Properties predicted by machine learning for materials that may not exist:

| Compound | Symmetry | System | Functional | Remark | Result |
|---|---|---|---|---|---|
| Cr3IrO6 | #5 | - | ML-DFT-r2SCAN | - | estimated band gap 1.24 eV |
| ZrTe2–PdSe2 monolayer interface | - | - | ML-r2SCAN+rVV10 | - | unrelaxed work of separation 0.26 J/m² |
| ZnBe4Te5 | #119 | - | ML-DFT-HSE06 | - | estimated band gap 2.53 eV |
| EuCuScS3 | #63 | H_i | an ML model of the study of a defect (r2SCAN, against HSE06's band edges) | further charges may be stable | defect's formation energy in mid-gap, under the growth that favours it 1.66 eV |
| SrDyScTe4 | #62 | - | ML-r2SCAN, quasi-harmonic to first order | - | mean linear thermal expansion at 300 K by r2SCAN 13.5 10⁻⁶/K |
| LiScCuAl | #216 | (311) face | ML-DFT-r2SCAN | - | work function 3.28 eV |
| Zn3(VO4)2 | #15 | - | ML-DFT-r2SCAN | - | electronic permittivity 4.12 |
| Zr3Au/c-BN(110) | - | - | ML-r2SCAN with HSE06 band edges | this method failed a lab check | electron barrier 3.12 eV |
| Ba6Al2Cu9Si | R3m | - | ML-DFT-r2SCAN | - | plasma frequency 2.38 eV |
| Sc4Fe6C9 | C2/m | (001) surface | ML-DFT-r2SCAN | - | work function 3.66 eV |
| calcium metagermanate (CaGeO3) | #15 | V_Ge | ML-r2SCAN with HSE06 band edges | further charges may be stable | transition level above valence band (+1/0) 1.40 eV |
| Ti6WGa5 | #12 | (31-1) face | ML-DFT-r2SCAN | - | work function 4.39 eV |
| film of orthorhombic Cu2MgSiSe4(010) on tetragonal InGaAs2(001) [zincblende (100)] | - | - | ML-r2SCAN+rVV10 with HSE06 band edges | - | valence offset (film less substrate) -1.08 eV |
| CoH23C22N21O4 | #8 | - | ML-r2SCAN+rVV10 | without LO-TO splitting | top optical phonon 3485 cm⁻¹ |
| Ni3IrO5 | #146 | Ni_Ir–Ir_Ni double antisite, charge: 0 | ML-r2SCAN+U | - | energy to exchange two nearby atoms 0.91 eV |
| glassy As20Ge32S48 | - | - | ML-r2SCAN+D3 | a learned potential made the glass | formation energy -0.15 eV/atom |